compound & space group & system & method & remark & E(0/+) - E$_{VBM}$ [eV] \\
\hline
AgAlSeS & Cc & Sr on Ag's site & ML-r2SCAN with HSE06 band edges & further charges may be stable & 2.64 \\